- (2-1-11)-oriented trigonal Nb3Te4Se2 surface (No. 147): ML-r2SCAN+rVV10 work function 5.12 eV